# Predictions of a model fitted to DFT for real and hypothetical materials

rhombohedral Au2Ca2Mg15 (#166) by ML-GGA-PBEsol => theoretical density 3.23 g/cm3
Pm-3m KMgF3(100) on F-43m HfPdSn(100) by ML-r²SCAN+rVV10 with HSE06 band edges => conduction band offset Ec(KMgF3) − Ec(HfPdSn) 3.07 eV